Rough figures, taken from calculations and perturbed at random

When N at a site normally held by O in the first coordination shell of a single Ga atom replacing Si in α-quartz SiO2 is calculated with approximate HSE06 (remark: the host may rearrange around Ga_Si–N_O(+3); Ga_Si–N_O(+3) may not be converged), the energy released by the reaction Ga_Si(+1) + N_O(+1) + h⁺ → Ga_Si–N_O(+3) is 3.85 eV.
We ran approximate HSE06 on the nearest-neighbour pair of substitutional Ga on the Zn site and F substituting for O in zincite (ZnO) and found that its binding energy for E_F pinned at the valence band's top is -1.13 eV.